Machine-learning estimates, not calculations

AgAlSe2(101) covered by Cs(110)
functional: ML-r²SCAN+rVV10
remark: this method failed a lab check: work of separation
work of separation: 0.87 J/m²

Mg2Si(110) covered by cubic CdSe(110)
functional: ML-r²SCAN+rVV10
work of separation: 1.43 J/m²

PtSb(10-11) covered by YSe(100)
functional: ML-r²SCAN+rVV10
work of separation: 1.98 J/m²

As(0001) covered by LaGa2(10-11)
functional: ML-r²SCAN+rVV10
work of separation: 0.85 J/m²

Ge(100) covered by Sr3Ti2O7(001)
functional: ML-r²SCAN+rVV10
work of separation: 1.55 J/m²

RhSi(100) covered by CuAu(101)
functional: ML-r²SCAN+rVV10
work of separation: 2.59 J/m²

CuSe2(101) covered by NdTe(100)
functional: ML-r²SCAN+rVV10
work of separation: 1.47 J/m²

BaGeF6(11-20) covered by Pt(111)
functional: ML-r²SCAN+rVV10
remark: this method failed a lab check: work of separation
work of separation: 0.41 J/m²

V(110)–Ni2B(112) (CuAl2 type) interface
functional: ML-r²SCAN+rVV10
remark: this method has passed no lab check, and failed one on pairs that react
work of separation: 5.41 J/m²

AlInN2(100) [wurtzite (11-20)] covered by Au2O3(010)
functional: ML-r²SCAN+rVV10
work of separation: 2.97 J/m²

SrBi2O4(100) covered by ScNbO4(11-1)
functional: ML-r²SCAN+rVV10
work of separation: 0.46 J/m²

tetragonal GeO2(100) covered by SrMg2As2(10-11)
functional: ML-r²SCAN+rVV10
work of separation: 0.73 J/m²